ML-r2SCAN+rVV10 gives C<sub>16</sub>H<sub>13</sub>NO<sub>6</sub>W in P-1 a m<sub>h</sub> of 12.5 mₑ. ML-r2SCAN predicts that Ca<sub>2</sub>AgAcSe<sub>4</sub> in Fmm2 has a m<sub>h</sub> of 0.79 mₑ. ML-r2SCAN predicts that Cd<sub>2</sub>TiO<sub>4</sub> in Pbam has a m<sub>h</sub> of 1.66 mₑ. ML-r2SCAN predicts that CsIn(SeO<sub>4</sub>)<sub>2</sub> in R-3 has a m<sub>h</sub> of 7.7 mₑ. ML-r2SCAN+rVV10 gives TlBa2Br5 in Immm a m<sub>h</sub> of 1.86 mₑ. ML-r2SCAN predicts that NaAlTi<sub>3</sub>O<sub>8</sub> in I-4m2 has a m<sub>h</sub> of 3.8 mₑ. ML-r2SCAN+rVV10 predicts that Ca<sub>7</sub>SnGe<sub>8</sub>F<sub>48</sub> in R3 has a m<sub>h</sub> of 23.5 mₑ. ML-r2SCAN+rVV10 predicts that C<sub>6</sub>H<sub>6</sub>NaBF<sub>4</sub>N<sub>4</sub> in Pc has a m<sub>h</sub> of 6.3 mₑ. ML-r2SCAN+U predicts that Li2MnVF6 in R3 has a m<sub>h</sub> of 35 mₑ. ML-r2SCAN+rVV10 gives C<sub>14</sub>H<sub>18</sub>Cl<sub>2</sub>N<sub>2</sub>PdS<sub>2</sub> in P2<sub>1</sub>/c a m<sub>h</sub> of 11.2 mₑ. ML-r2SCAN+rVV10 predicts that Ba<sub>3</sub>SrCa<sub>2</sub>Te<sub>6</sub> in C2/m has a m<sub>h</sub> of 0.64 mₑ. ML-r2SCAN predicts that Ba<sub>8</sub>ZrGe<sub>2</sub>Ru<sub>2</sub>O<sub>18</sub> in Cmmm has a m<sub>h</sub> of 5.5 mₑ. ML-r2SCAN+rVV10 predicts that CsPrTeCl<sub>2</sub> in Pnma has a m<sub>h</sub> of 1.11 mₑ. ML-r2SCAN predicts that La<sub>2</sub>Sb<sub>2</sub>O<sub>7</sub> in P1 has a m<sub>h</sub> of 2.75 mₑ. ML-r2SCAN gives YAlSe<sub>2</sub> in P-3m1 a m<sub>h</sub> of 0.38 mₑ. ML-r2SCAN predicts that spinel CdIn<sub>2</sub>S<sub>4</sub> has a m<sub>h</sub> of 1.40 mₑ. ML-r2SCAN+rVV10 gives RbHClF in Cm a m<sub>h</sub> of 4.2 mₑ. ML-r2SCAN gives PbTmCsSe<sub>3</sub> in Pnma a m<sub>h</sub> of 0.93 mₑ. ML-r2SCAN+rVV10 predicts that Ag<sub>2</sub>Cd<sub>3</sub>Cl<sub>8</sub> in C2/m has a m<sub>h</sub> of 3.5 mₑ. ML-r2SCAN+rVV10 gives Pt<sub>18</sub>H<sub>28</sub>F<sub>6</sub>S<sub>6</sub>Zn in P-1 a m<sub>h</sub> of 1.85 mₑ. ML-r2SCAN gives K<sub>7</sub>RbZn<sub>6</sub>P<sub>6</sub>Cl<sub>2</sub>O<sub>24</sub> in P-1 a m<sub>h</sub> of 17.6 mₑ. ML-r2SCAN predicts that Sr<sub>2</sub>TiSnO<sub>6</sub> in P-1 has a m<sub>h</sub> of 2.33 mₑ. ML-r2SCAN+rVV10 predicts that KCrAs<sub>2</sub>Se<sub>6</sub>S in C2 has a m<sub>h</sub> of 2.33 mₑ. ML-r2SCAN+U gives Pb<sub>5</sub>Ga<sub>3</sub>F<sub>19</sub> in I4cm a m<sub>h</sub> of 9.2 mₑ. ML-r2SCAN gives NH<sub>4</sub>AlGeO<sub>4</sub> in I-4 a m<sub>h</sub> of 7.1 mₑ. ML-r2SCAN predicts that Na<sub>4</sub>Tl<sub>3</sub>BO<sub>8</sub> in P-1 has a m<sub>h</sub> of 4.3 mₑ. ML-r2SCAN+rVV10 gives SnGe<sub>3</sub>H<sub>8</sub>S<sub>12</sub> in Imm2 a m<sub>h</sub> of 2.84 mₑ. ML-r2SCAN+rVV10 gives Cs<sub>2</sub>Rb<sub>6</sub>MnCr<sub>3</sub>S<sub>12</sub> in Cc a m<sub>h</sub> of 11.0 mₑ. ML-r2SCAN predicts that LiSr<sub>4</sub>BiTe<sub>3</sub> in Pmmn has a m<sub>h</sub> of 0.57 mₑ. ML-r2SCAN predicts that Rb<sub>4</sub>Ca<sub>3</sub>F<sub>10</sub> in I4/mmm has a m<sub>h</sub> of 11.2 mₑ. ML-r2SCAN+rVV10 gives Na<sub>2</sub>MgUSe<sub>4</sub> in P2/m a m<sub>h</sub> of 2.19 mₑ. ML-r2SCAN predicts that rock-salt NaI has a m<sub>h</sub> of 1.59 mₑ.